Surrogate-model predictions

According to ML-predicted r²SCAN+rVV10, R-3m KHoS2(0001) on P42/mmc PtS(100) has a work of separation of 0.9 J/m².
According to ML-predicted r²SCAN+rVV10, a KInTe2 (110)/MgBe2N2 (10-11) junction has a work of separation of 0.37 J/m².
At the ML-predicted r²SCAN+rVV10 level, a Mo3Te4 (01-12)/Nb3Al2C (110) junction shows a work of separation of 1.83 J/m².
At the ML-predicted r²SCAN+rVV10 level, a MgF2 (100)/PrOCl (001) junction shows a work of separation of 0.32 J/m².
According to ML-predicted r²SCAN+rVV10, the Pt3Sn (111)/HfSi2 (111) (C49 type) interface (remark: this method has passed no lab check, and failed one on pairs that react) has a work of separation of 3.23 J/m².
At the ML-predicted r²SCAN+rVV10 level, an YZn (110)/Na3As (0001) junction (remark: this method failed a lab check: work of separation) shows a work of separation of 0.78 J/m².
At the ML-predicted r²SCAN+rVV10 level, a Co2Al9 (101)/Ti2GaC (0001) junction shows a work of separation of 4.17 J/m².
At the ML-predicted r²SCAN+rVV10 level, a HfSi (001)/Zr3AlN (010) junction shows a work of separation of 2.99 J/m².
According to ML-predicted r²SCAN+rVV10, a Ga4GeO8 (20-1)/Sm2O2Te (103) junction has a work of separation of 0.9 J/m².
According to ML-predicted r²SCAN+rVV10, a Ti5Si4 (101)/YNiBi (110) junction (remark: this method failed a lab check: work of separation) has a work of separation of 2.41 J/m².
At the ML-predicted r²SCAN+rVV10 level, an AlInP2 (100) [zincblende (110)]/Cu2CdGeSe4 (001) junction shows a work of separation of 0.57 J/m².
At the ML-predicted r²SCAN+rVV10 level, a Co2B (110)/TaNi3 (010) junction shows a work of separation of 5.09 J/m².
At the ML-predicted r²SCAN+rVV10 level, a FeAl6 (100)/HoNiSb (110) junction (remark: this method failed a lab check: work of separation) shows a work of separation of 2.31 J/m².
According to ML-predicted r²SCAN+rVV10, a Nb (100)/In2Si2O7 (110) junction (remark: this method failed a lab check: work of separation) has a work of separation of 2.87 J/m².
According to ML-predicted r²SCAN+rVV10, the La (001)/TiSi2 (111) (C49 structure) interface (remark: this method has passed no lab check, and failed one on pairs that react) has a work of separation of 2.57 J/m².
At the ML-predicted r²SCAN+rVV10 level, a SrMg (110)/LaOCl (001) junction (remark: this method failed a lab check: work of separation) shows a work of separation of 0.33 J/m².
At the ML-predicted r²SCAN+rVV10 level, a Co2FeGa (100)/HfGe2 (010) junction shows a work of separation of 3.78 J/m².
At the ML-predicted r²SCAN+rVV10 level, a SrSn2As2 (0001)/Pd20Te7 (11-20) junction shows a work of separation of 1.24 J/m².
According to ML-predicted r²SCAN+rVV10, a TaO2 (100)/PaAs (100) junction has a work of separation of 1.74 J/m².
At the ML-predicted r²SCAN+rVV10 level, P63/mcm Hf5Si3(0001) on Pm-3m MgPd(111) shows a work of separation of 4.13 J/m².
At the ML-predicted r²SCAN+rVV10 level, a PdCoO2 (0001)/HfIr3 (100) junction shows a work of separation of 5.67 J/m².
At the ML-predicted r²SCAN+rVV10 level, P6/mmm TaB2(10-12) on R-3m BaSiF6(11-20) (remark: this method failed a lab check: work of separation) shows a work of separation of 0.92 J/m².
According to ML-predicted r²SCAN+rVV10, a CuAu3 (110)/ZrPtGe (001) junction has a work of separation of 2.86 J/m².
According to ML-predicted r²SCAN+rVV10, a cubic GeTe (100)/CuCrO2 (1-102) junction has a work of separation of 0.71 J/m².